Properties predicted by machine learning for materials that may not exist (not first-principles results)

ML-r²SCAN+rVV10 run on cubic Cs₂KYbBr₆ [Fm-3m] finished: estimated band gap = 0.4 eV
ML-r2SCAN run on S dissolved in Rh at 900 K finished: grain boundary segregation free energy = -1.5 eV
ML-r2SCAN run on TiB on GaP(001) finished: interfacial energy σ = 0.8 J m-2
ML-HSE06 + SOC run on ZnTe/AlAs on In₀.₂₅Al₀.₇₅As(001) (remark: this method failed a lab check) finished: Ev(first layer) - Ev(second layer) = 0.7 eV